Surrogate-model predictions

P-3m1 ZrTe2(0001) on I4/mmm Rb2HgO2(001); surrogate r²SCAN+rVV10 (remark: this method failed a lab check: work of separation); ideal work of separation (W_sep) 0.26 J m⁻²
SmRh(111) [Pm-3m] deposited on Ga₂O₃(0001) [R-3c]; surrogate r²SCAN+rVV10 (remark: this method failed a lab check: work of separation); ideal work of separation (W_sep) 3.29 J m⁻²
HfSi₂(010) [Cmcm] deposited on MgV₂O₆(001) [C2/m]; surrogate r²SCAN+rVV10 (remark: this method failed a lab check: work of separation); ideal work of separation (W_sep) 2.13 J m⁻²
Co₂Si(101) [Pnma] deposited on Cu₃Sn(001) [Pmmn]; surrogate r²SCAN+rVV10; ideal work of separation (W_sep) 3.16 J m⁻²
Ag₂F(01-11) [P-3m1] deposited on WC(10-11) [P-6m2]; surrogate r²SCAN+rVV10; ideal work of separation (W_sep) 2.61 J m⁻²
CaGeN₂(110) [I-42d] deposited on InSe(0001) [R3m]; surrogate r²SCAN+rVV10; ideal work of separation (W_sep) 0.39 J m⁻²
R-3m AgScO2(01-12) on C2/m Y2Si2O7(110); surrogate r²SCAN+rVV10; ideal work of separation (W_sep) 1.29 J m⁻²
Pm-3m TbMg(111) on R-3m Y2C(0001); surrogate r²SCAN+rVV10; ideal work of separation (W_sep) 1.73 J m⁻²
YZn(111) [Pm-3m] deposited on Ag(111) [Fm-3m]; surrogate r²SCAN+rVV10; ideal work of separation (W_sep) 2.28 J m⁻²
Sb(0001) on BaO-ended BaSnO3(001) (cubic perovskite structure); surrogate r²SCAN+rVV10 (remark: this method failed a lab check: a work of adhesion's change between two substrates); separation work 0.44 J m⁻²
Ag₃Sn(001) [Pmmn] deposited on Bi₃Se₄(0001) [R-3m]; surrogate r²SCAN+rVV10; ideal work of separation (W_sep) 0.51 J m⁻²
SmSF(001) [P4/nmm] deposited on WS₂(0001) [P6₃/mmc]; surrogate r²SCAN+rVV10; ideal work of separation (W_sep) 0.25 J m⁻²
Sc₂C(0001) [P-3m1] deposited on SnWO₄(010) [Pnna]; surrogate r²SCAN+rVV10 (remark: this method failed a lab check: work of separation); ideal work of separation (W_sep) 2.39 J m⁻²
WC(11-20) [P-6m2] deposited on Ag₂ZnSnS₄(103) [I-42m]; surrogate r²SCAN+rVV10 (remark: this method failed a lab check: work of separation); ideal work of separation (W_sep) 2.93 J m⁻²
HfO₂(100) [P4₂/nmc] deposited on Li₂ZrF₆(10-10) [P-31m]; surrogate r²SCAN+rVV10; ideal work of separation (W_sep) 1.04 J m⁻²
ThIr₅(0001) [P6/mmm] deposited on Cu₃Au(111) [Pm-3m]; surrogate r²SCAN+rVV10; ideal work of separation (W_sep) 4.17 J m⁻²
FePt(001) [P4/mmm] deposited on AgScSe₂(10-12) [P-3m1]; surrogate r²SCAN+rVV10 (remark: this method failed a lab check: work of separation); ideal work of separation (W_sep) 2.34 J m⁻²
Fm-3m Rh(100) on P4132 Mo3Al2C(100); surrogate r²SCAN+rVV10; ideal work of separation (W_sep) 4.99 J m⁻²
I4/m Ta4N5(001) on I4/m Ti4O5(001); surrogate r²SCAN+rVV10; ideal work of separation (W_sep) 3.54 J m⁻²
Pnma CaH2(001) on Pnma LaYO3(110); surrogate r²SCAN+rVV10; ideal work of separation (W_sep) 1.22 J m⁻²
CrO₂(110) [P4₂/mnm] deposited on MgSiAs₂(101) [I-42d]; surrogate r²SCAN+rVV10 (remark: this method failed a lab check: work of separation); ideal work of separation (W_sep) 1.47 J m⁻²
Nb(110) [Im-3m] deposited on SnO₂(110) [P4₂/mnm]; surrogate r²SCAN+rVV10 (remark: this method failed a lab check: work of separation); ideal work of separation (W_sep) 3.21 J m⁻²
Ni(001) on HfSi(210) (FeB structure); surrogate r²SCAN+rVV10 (remark: this method has passed no lab check, and failed one on pairs that react); separation work 4.18 J m⁻²
Co(10-11) [P6₃/mmc] deposited on ScAlN₂(110) [Pmc2₁] [wurtzite (10-10)]; surrogate r²SCAN+rVV10 (remark: this method failed a lab check: work of separation); ideal work of separation (W_sep) 2.07 J m⁻²